Approximate values from a learned model for known or invented materials (not simulated directly)

Q: What does ML-r2SCAN+rVV10 with HSE06 band edges give for Pbca ZnAs(010) on Immm Li2PdO2(001)?
A: The conduction-band edge of the film above that of the substrate is -0.93 eV.

Q: What does ML-r2SCAN+rVV10 with HSE06 band edges give for a KH(100) [Fm-3m]/4H SiC(10-10) junction?
A: The conduction-band edge of the film above that of the substrate is 0.24 eV.

Task: estimate the ML-r2SCAN+rVV10 with HSE06 band edges result for a ZrO2(100) [P42/nmc]/GeSe(100) [Pnma] junction.
Answer: conduction-band edge of the film above that of the substrate 1.17 eV

Q: What does ML-r2SCAN+rVV10 with HSE06 band edges give for a TaON(100) [P21/c]/HfO2(110) [Fm-3m] junction?
A: The conduction-band edge of the film above that of the substrate is -2.12 eV.

Task: estimate the ML-r2SCAN+rVV10 with HSE06 band edges result for a MgF2(101) [P42/mnm]/RuSb2(101) [Pnnm] junction.
Answer: conduction-band edge of the film above that of the substrate 3.22 eV

Task: estimate the ML-r2SCAN+rVV10 with HSE06 band edges result for a NaI(100) [Fm-3m]/ScCl3(0001) [R-3] junction.
Answer: conduction-band edge of the film above that of the substrate 2.23 eV

Task: estimate the ML-r2SCAN+rVV10 with HSE06 band edges result for a Ba2ZnN2(110) [I4/mmm]/Ba2CaWO6(112) [I4/m] junction.
Answer: conduction-band edge of the film above that of the substrate -0.41 eV

Task: estimate the ML-r2SCAN+rVV10 with HSE06 band edges result for P42/mnm RuIn3(001) on I4/mmm SrO2(001).
Answer: conduction-band edge of the film above that of the substrate -2.02 eV

Q: What does ML-r2SCAN+rVV10 with HSE06 band edges give for an InVO4(010) [Cmcm]/SiO2(01-11) [P3221] junction?
A: The conduction-band edge of the film above that of the substrate is -3.13 eV.

Task: estimate the ML-r2SCAN+rVV10 with HSE06 band edges result for a CaGe2O5(100) [P-1]/BaMg2Sb2(0001) [P-3m1] junction.
Answer: conduction-band edge of the film above that of the substrate -0.28 eV

Q: What does ML-r2SCAN+rVV10 with HSE06 band edges give for a ScF3(110) [Pm-3m]/LaCuOSe(100) [P4/nmm] junction, coincidence cell 2?
A: The conduction-band edge of the film above that of the substrate is 0.27 eV.

Q: What does ML-r2SCAN+rVV10 with HSE06 band edges give for a Cu2ZnGeS4(110) [I-42m]/KLaTe2(10-14) [R-3m] junction?
A: The conduction-band edge of the film above that of the substrate is -0.57 eV.

Task: estimate the ML-r2SCAN+rVV10 with HSE06 band edges result for a KBr(100) [Fm-3m]/ZnAl2S4(100) [Fd-3m] junction.
Answer: conduction-band edge of the film above that of the substrate 2.23 eV

Q: What does ML-r2SCAN+rVV10 with HSE06 band edges give for an Ar(110) [Fm-3m]/PbTiO3(100) [Pm-3m] junction?
A: The conduction-band edge of the film above that of the substrate is 2.97 eV.

Task: estimate the ML-r2SCAN+rVV10 with HSE06 band edges result for R-3m RbSmO2(0001) on I41/amd NbBO4(100) (remark: 4f levels left out).
Answer: conduction-band edge of the film above that of the substrate 3.79 eV

Q: What does ML-r2SCAN+rVV10 with HSE06 band edges give for a Ba3SiO5(112) [I4/mcm]/SrTiO3(110) [Pm-3m] junction?
A: The conduction-band edge of the film above that of the substrate is 3.25 eV.

Task: estimate the ML-r2SCAN+rVV10 with HSE06 band edges result for a P(010) [Cmce]/SiC2N4(110) [Pn-3m] junction.
Answer: conduction-band edge of the film above that of the substrate -2.49 eV

Q: What does ML-r2SCAN+rVV10 with HSE06 band edges give for a CuInTe2(110) [I-42d]/CaMg2Sb2(10-11) [P-3m1] junction?
A: The conduction-band edge of the film above that of the substrate is -0.65 eV.

Task: estimate the ML-r2SCAN+rVV10 with HSE06 band edges result for Fm-3m NaCl(110) on F-43m BN(110).
Answer: conduction-band edge of the film above that of the substrate -0.11 eV

Task: estimate the ML-r2SCAN+rVV10 with HSE06 band edges result for a LiRhO2(0001) [R-3m]/InSe(0001) [P63/mmc] junction.
Answer: conduction-band edge of the film above that of the substrate 2.63 eV

Q: What does ML-r2SCAN+rVV10 with HSE06 band edges give for an InSbS3(001) [Pnma]/BaPtO3(100) [Pm-3m] junction, coincidence cell 2?
A: The conduction-band edge of the film above that of the substrate is 0.28 eV.

Task: estimate the ML-r2SCAN+rVV10 with HSE06 band edges result for a SrF2(111) [Fm-3m]/BaZrO3(100) [Pm-3m] junction.
Answer: conduction-band edge of the film above that of the substrate 1.43 eV

Task: estimate the ML-r2SCAN+rVV10 with HSE06 band edges result for P-4m2 InGaSb2(100) [zincblende (110)] on I-42d CuGaSe2(101).
Answer: conduction-band edge of the film above that of the substrate -0.49 eV

Task: estimate the ML-r2SCAN+rVV10 with HSE06 band edges result for a Cu3VS4(110) [P-43m]/CdS(110) [F-43m] junction.
Answer: conduction-band edge of the film above that of the substrate 1.00 eV